Estimates, from a fitted model

Columns: ML-estimated high-frequency dielectric constant; ML-estimated linear thermal expansivity [ppm/K]; ML-estimated band gap [eV]; ML-estimated Debye temperature [K]; ML-estimated atomic volume Ω [Å³ per atom]
Al0.256In0.13Ga0.384B0.23N (space group P63mc), 4.75 4.7 3.71 670 10.57
CoCl, 4.46 22.9 2.46 220 18.67
NbF4, 2.71 15.5 2.85 340 13.27
Ba0.2Zn0.8F2, 2.25 15.3 7.12 350 12.59